Machine-learning estimates, not calculations

hexagonal ScB2(11-20) with a cubic YPt3(100) overlayer
functional: surrogate r²SCAN+rVV10
ideal work of separation: 4.8 J/m²

cubic LaZn(100) with a cubic HfB12(100) overlayer
functional: surrogate r²SCAN+rVV10
ideal work of separation: 3.75 J/m²

Pt(111) on VSi2(0001) (C40 structure)
functional: surrogate r²SCAN+rVV10
remark: this method has passed no lab check, and failed one on pairs that react
ideal work of separation: 4.76 J/m²

α-MoB(001) with an orthorhombic FeAl3Si2(100) overlayer
functional: surrogate r²SCAN+rVV10
ideal work of separation: 3.14 J/m²

F-43m BeS(111)B on R-3m CuInO2(01-12)
functional: surrogate r²SCAN+rVV10
ideal work of separation: 1.36 J/m²

half-Heusler VFeSb(110) with a rhombohedral Pt3Te4(0001) overlayer
functional: surrogate r²SCAN+rVV10
remark: this method failed a lab check: work of separation
ideal work of separation: 1.34 J/m²

fluorite-type NiSi2(111) with a hexagonal WC(11-20) overlayer
functional: surrogate r²SCAN+rVV10
ideal work of separation: 3.26 J/m²

rhombohedral Bi2Te3(0001) with a rhombohedral MgAl2Se4(0001) overlayer
functional: surrogate r²SCAN+rVV10
ideal work of separation: 0.2 J/m²

triclinic Bi4O7(010) with a tetragonal TeO2(110) overlayer
functional: surrogate r²SCAN+rVV10
ideal work of separation: 1.35 J/m²

rhombohedral SrNiF6(11-20) with a hexagonal Zr(10-10) overlayer
functional: surrogate r²SCAN+rVV10
remark: this method failed a lab check: work of separation
ideal work of separation: 6.22 J/m²

grossite CaAl4O7(110) with an orthorhombic MoP2(010) overlayer
functional: surrogate r²SCAN+rVV10
remark: this method failed a lab check: work of separation
ideal work of separation: 1.16 J/m²

δ-Ni2Si(001) with a hexagonal NbN(10-12) overlayer
functional: surrogate r²SCAN+rVV10
ideal work of separation: 4.14 J/m²

antifluorite Ir2P(111) with a cubic Fe(111) overlayer
functional: surrogate r²SCAN+rVV10
ideal work of separation: 5.03 J/m²

Pm-3m LaB6(111) on Pnma TiB(101)
functional: surrogate r²SCAN+rVV10
ideal work of separation: 2.9 J/m²

tetragonal Sn(110) with an orthorhombic TiGe2(111) overlayer
functional: surrogate r²SCAN+rVV10
ideal work of separation: 1.58 J/m²

fluorite-type NiSi2(110) with a hexagonal MoN(10-10) overlayer
functional: surrogate r²SCAN+rVV10
ideal work of separation: 2.89 J/m²

Pnma Cr3C2(001) on Pnma BaI2(101)
functional: surrogate r²SCAN+rVV10
remark: this method failed a lab check: work of separation
ideal work of separation: 0.68 J/m²

Fm-3m AcH2(110) on Fm-3m Al(110)
functional: surrogate r²SCAN+rVV10
ideal work of separation: 1.06 J/m²

rhombohedral Y2C(10-14) with a CaCu5-type YCo5(10-10) overlayer
functional: surrogate r²SCAN+rVV10
ideal work of separation: 3.36 J/m²

cubic Co2MnSi(110) with a cubic YPd3(110) overlayer
functional: surrogate r²SCAN+rVV10
ideal work of separation: 3.76 J/m²

orthorhombic LaInO3(100) with a cubic Ag2O(110) overlayer
functional: surrogate r²SCAN+rVV10
ideal work of separation: 1.25 J/m²

fcc Co(110) with an α-Ti2Se(010) overlayer
functional: surrogate r²SCAN+rVV10
ideal work of separation: 4.05 J/m²

Tl(0001) on K-ended KMgF3(001) (cubic perovskite structure)
functional: surrogate r²SCAN+rVV10
remark: this method failed a lab check: a work of adhesion's change between two substrates
ideal work of separation: 0.25 J/m²

P-3m1 Ba3MgNb2O9(10-12) on Pm-3m BaSnO3(100)
functional: surrogate r²SCAN+rVV10
ideal work of separation: 1.47 J/m²